Every entry in this file is a machine-learned estimate of what the listed functional would return, not a calculated or measured result. Some random noise has been added.

For the relaxed adhesion energy (work per area to split the interface, minimized over which surface keeps the impurity) for the interface between Os(0001) and TaN(10-11) (ε-TaN structure) containing 7.2 atoms of F per square nanometre (remark: this method has passed no lab check, and failed one on pairs that react), the estimated r2SCAN+rVV10 value is 0.74 J/m2.
Method: estimated HSE06; property: incremental binding energy (separate cluster and interstitial minus the combined complex, all neutral); structure: Si containing a single Mo interstitial attached to a single Sb4V defect; value: 1.5 eV.
For reference, the estimated HSE06 defect-pair binding energy for one Y atom in place of a host W atom adjacent to Br occupying one S site in monolayer WS2 (remark: all defects neutral) is 2.2 eV.
What does estimated HSE06 give for the binding energy of the nearest-neighbour configuration of a single vanadium interstitial and Zr at a site normally held by Hf in polar orthorhombic HfO2 (remark: all defects neutral)? about 1.44 eV.
Based on estimated r2SCAN, the minimum segregation energy (interface minus semiconductor interior, at the most favourable site) for Pd at an interstitial site located at the Si(111)/PdCoO2 boundary (remark: an idealized interface) is estimated at -1.3 eV.
The estimated HSE06 prediction for the defect-defect binding energy of SiGe, ordered as zinc blende (the real alloy is random) containing an extra Ni atom between lattice sites and the Ag-on-Ge substitution as nearest neighbours (remark: all defects neutral) is 1.4 eV.
The short answer is that the estimated r2SCAN segregation energy (negative when the best interface site is more stable than a site inside the semiconductor) for an interface between amorphous Tb2O3 and Si(001) containing P occupying one Si site (remark: an idealized interface; a learned potential made the glass) is -0.3 eV.
